Machine-learning estimates, not calculations

3C-SiC, As hopping between interstitial positions, charge state 0 by ML-predicted DFT-r2SCAN => migration barrier 1.79 eV